Estimated by a model fitted to DFT

## P21/m HfTe3(001) on I4/m Ti5Se4(100)
surrogate r2SCAN+rVV10 results
ideal work of separation: 0.4 J/m^2